To the reader: each result here is what a machine-learned model estimates the named functional would give, not a calculation or measurement. Some random noise has been added.

When Na at a site normally held by Ti next to an extra N atom between lattice sites in tetragonal SrTiO3 is treated with ML-predicted HSE06, the pair binding energy (neutral charge states, negative if unbound) is 1.5 eV.
For a system consisting of the first-neighbour pair formed by one Pd atom in place of a host Si atom and one Mo atom in an interstitial position in silicon, the ML-predicted HSE06 association energy (energy released on pairing, with all species neutral) is 1.8 eV.
The table lists the ML-predicted HSE06 neutral-pair binding energy for Na on the Ge sublattice immediately neighbouring a single Co interstitial in Ge as 1.8 eV.
With ML-predicted HSE06, the binding energy (neutral pair relative to its separate neutral parts, positive if bound) for the F-on-Ge substitution as a nearest neighbour of Se on a host lattice site in Ge is 2.1 eV.
The pair binding energy obtained with ML-predicted HSE06 for the 1NN complex of the Cr_W substitutional defect with a single Ru atom replacing W in monolayer WSe2 (remark: all defects neutral) is 1.1 eV.
Using ML-predicted r2SCAN, we find that the relaxed separation work for Re(0001)/rutile-type SnO2(101) with 12.9 atoms of N per square nanometre between film and substrate (remark: not checked against measurements) is 0.70 J/m².
For a layer of Ni(111) on a substrate of WO3(010) (monoclinic tungsten trioxide structure) with F at 3/4 monolayer coverage sandwiched between them (remark: not checked against measurements), we find the ML-predicted r2SCAN relaxed separation work (lower of the values for leaving the impurity on the film or on the substrate) to be about 0.02 J/m².
For a single C atom replacing Si placed at the Er2Pt-on-Si(001) interface (remark: an idealized interface), we find the ML-predicted r2SCAN segregation energy (negative when the best interface site is more stable than a site inside the semiconductor) to be -1.1 eV.
For Be at a site normally held by Si at the SiGe(110) face beneath a layer of VIr3 (remark: an idealized interface), we find the ML-predicted r2SCAN segregation energy (energy change on moving the dopant from inside the semiconductor to its most stable interface site) to be -0.8 eV.
In the ML-predicted HSE06 description of silicon with F on the Si sublattice sitting right next to substitutional Y, the binding energy (separated minus paired, all defects neutral) is about 4.2 eV.
The ML-predicted r2SCAN data give the dopant segregation energy (positive if the dopant prefers the semiconductor interior to every interface site) for substitutional In on the Ge site in the interfacial region of LaPb3/Ge(001) (remark: an idealized interface) as -1.11 eV.
At the ML-predicted r2SCAN level, the dopant segregation energy (positive if the dopant prefers the semiconductor interior to every interface site) for one Sb atom in place of a host Si atom at the interface that Si(001) forms with YSe (remark: an idealized interface) is -1.2 eV.
In ML-predicted HSE06, the total binding energy (fully separated minus clustered, neutral charge states throughout) associated with a vacancy with two Bi and one Zn on neighbouring lattice sites in germanium is 4.76 eV.
In the case of an overlayer of W(110) on MnP-type PtSi(111) with H at a coverage of 0.83 ML at the buried interface (remark: this method has passed no lab check, and failed one on pairs that react), the work of separation from ML-predicted r2SCAN+rVV10 is 2.29 J/m².
The ML-predicted r2SCAN+rVV10 relaxed work of separation (impurity left on the energetically preferred surface) for the Al3Sc(111)/MgF2(110) (rutile structure) stack with 1.2e15 atoms/cm² of O between the layers (remark: this method failed a lab check: a work of adhesion's change between two substrates) is about 0.64 J/m2.
Question: For an overlayer of Nb(110) on Pb-ended PbTiO3(100) (tetragonal perovskite structure) with H at 0.56 monolayer coverage at the buried interface (remark: this method failed a lab check: a work of adhesion's change between two substrates), what is the relaxed separation work (lower of the values for leaving the impurity on the film or on the substrate) in ML-predicted r2SCAN+rVV10? Answer: about 0.61 J/m2.
